Estimated by a model fitted to DFT

{"compound": "ScVO₄ (101) [I4₁/amd]/InSe (0001) [P6₃/mmc]", "method": "ML-estimated r2SCAN+rVV10", "work of separation W_sep [J/m^2]": 0.35}
{"compound": "K₂PtCl₄ (001) [P4/mmm]/BaTe (100) [Fm-3m]", "method": "ML-estimated r2SCAN+rVV10", "work of separation W_sep [J/m^2]": 0.16}
{"compound": "I4/mmm SrGa4(103) on Pmc21 InGaN2(010) [wurtzite (10-10)]", "method": "ML-estimated r2SCAN+rVV10", "remark": "this method failed a lab check: work of separation", "work of separation W_sep [J/m^2]": 1.7}
{"compound": "Ni₃Se₂ (01-12) [R32]/FeSi (110) [P2₁3]", "method": "ML-estimated r2SCAN+rVV10", "remark": "this method failed a lab check: work of separation", "work of separation W_sep [J/m^2]": 2.41}
{"compound": "RuO₂ (100) [P4₂/mnm]/BiOI (001) [P4/nmm]", "method": "ML-estimated r2SCAN+rVV10", "remark": "this method failed a lab check: work of separation", "work of separation W_sep [J/m^2]": 0.23}
{"compound": "HfH₂ (101) [I4/mmm]/ZnF₂ (101) [P4₂/mnm]", "method": "ML-estimated r2SCAN+rVV10", "remark": "this method failed a lab check: work of separation", "work of separation W_sep [J/m^2]": 1.65}
{"compound": "La (111)/rock salt-type KCl (110)", "method": "ML-estimated r2SCAN+rVV10", "remark": "this method failed a lab check: a work of adhesion's change between two substrates", "work of separation W_sep [J/m^2]": 0.66}
{"compound": "P42/mnm FeGa3(111) on F-43m ZnTe(111)B", "method": "ML-estimated r2SCAN+rVV10", "work of separation W_sep [J/m^2]": 1.26}
{"compound": "I-42m Ag2ZnSnS4(001) on F-43m ZnSe(110)", "method": "ML-estimated r2SCAN+rVV10", "work of separation W_sep [J/m^2]": 0.44}
{"compound": "BaPd (010) [Cmcm]/Nb₃Pt (100) [Pm-3n]", "method": "ML-estimated r2SCAN+rVV10", "work of separation W_sep [J/m^2]": 1.99}
{"compound": "HfC (100) [Fm-3m]/Ag₂SiO₃ (001) [P2₁2₁2₁]", "method": "ML-estimated r2SCAN+rVV10", "remark": "this method failed a lab check: work of separation", "work of separation W_sep [J/m^2]": 1.77}
{"compound": "P63mc MoN(10-11) on P-6m2 MoC(10-11)", "method": "ML-estimated r2SCAN+rVV10", "work of separation W_sep [J/m^2]": 5.65}
{"compound": "I4/mmm Pr2O2Te(103) on R-3m KErTe2(10-11)", "method": "ML-estimated r2SCAN+rVV10", "work of separation W_sep [J/m^2]": 0.69}
{"compound": "Ni₂B (110) [I4/mcm]/TiSb₂ (112) [I4/mcm]", "method": "ML-estimated r2SCAN+rVV10", "work of separation W_sep [J/m^2]": 3.07}
{"compound": "P63/mmc Pt2B(0001) on P-3m1 CaZn2P2(0001)", "method": "ML-estimated r2SCAN+rVV10", "remark": "this method failed a lab check: work of separation", "work of separation W_sep [J/m^2]": 2.35}
{"compound": "MgAu (100) [Pm-3m]/CaO (100) [Fm-3m]", "method": "ML-estimated r2SCAN+rVV10", "remark": "this method failed a lab check: work of separation", "work of separation W_sep [J/m^2]": 1.61}
{"compound": "Al (100) [Fm-3m]/SrCuAs (11-20) [P6₃/mmc]", "method": "ML-estimated r2SCAN+rVV10", "remark": "this method failed a lab check: work of separation", "work of separation W_sep [J/m^2]": 1.35}
{"compound": "Fm-3m Fe3Al(100) on I4/mmm Sr3Ti2O7(001)", "method": "ML-estimated r2SCAN+rVV10", "remark": "this method failed a lab check: work of separation", "work of separation W_sep [J/m^2]": 1.51}
{"compound": "Au (111) [Fm-3m]/ZrRh₃ (111) [Pm-3m]", "method": "ML-estimated r2SCAN+rVV10", "work of separation W_sep [J/m^2]": 3.37}
{"compound": "MoO₂ (100) [P4₂/mnm]/YGa₂ (10-11) [P6/mmm]", "method": "ML-estimated r2SCAN+rVV10", "work of separation W_sep [J/m^2]": 1.69}
{"compound": "TiN (100) [Fm-3m]/GdAlO₃ (001) [Pnma]", "method": "ML-estimated r2SCAN+rVV10", "remark": "this method failed a lab check: work of separation", "work of separation W_sep [J/m^2]": 1.51}
{"compound": "Y₃Ge₅ (010) [Fdd2]/ErAs (100) [Fm-3m]", "method": "ML-estimated r2SCAN+rVV10", "work of separation W_sep [J/m^2]": 1.16}
{"compound": "PtSn (10-10) [P6₃/mmc]/CaZn₂As₂ (0001) [P-3m1]", "method": "ML-estimated r2SCAN+rVV10", "remark": "this method failed a lab check: work of separation", "work of separation W_sep [J/m^2]": 1.04}
{"compound": "NbSb₂ (20-1) [C2/m]/BaSnF₆ (10-10) [R-3]", "method": "ML-estimated r2SCAN+rVV10", "remark": "this method failed a lab check: work of separation", "work of separation W_sep [J/m^2]": 0.31}